cubic HoS(100)/tetragonal MgAs4(100) contact | ML-r²SCAN+rVV10 with HSE06 band edges (remark: this method failed a lab check; 4f levels left out) | Schottky barrier Φ_n 0.75 eV
cubic Pt(100)/hexagonal BN(0001) contact, coincidence cell 2 | ML-r²SCAN+rVV10 with HSE06 band edges (remark: this method failed a lab check) | Schottky barrier Φ_n 3.68 eV
P63/mmc Pt2B(0001) on I4/mmm Na4OI2(001) | ML-r²SCAN+rVV10 with HSE06 band edges (remark: this method failed a lab check) | Schottky barrier Φ_n 1.82 eV
Im-3m Mo(110) on Pnma BaI2(001) | ML-r²SCAN+rVV10 with HSE06 band edges (remark: this method failed a lab check) | Schottky barrier Φ_n 0.95 eV
orthorhombic CuTe(001)/tetragonal CuInTe2(001) contact | ML-r²SCAN+rVV10 with HSE06 band edges (remark: this method failed a lab check) | Schottky barrier Φ_n 0.32 eV
hexagonal TiB2(0001)/orthorhombic Cu2ZnSiS4(010) contact | ML-r²SCAN+rVV10 with HSE06 band edges (remark: this method failed a lab check) | Schottky barrier Φ_n 1.38 eV
hexagonal Os(10-10)/monoclinic Te2O5(001) contact | ML-r²SCAN+rVV10 with HSE06 band edges (remark: this method failed a lab check) | Schottky barrier Φ_n 0.87 eV
P-6m2 WN(0001) on P63mc AlN(0001)A | ML-r²SCAN+rVV10 with HSE06 band edges (remark: this method failed a lab check) | Schottky barrier Φ_n 2.74 eV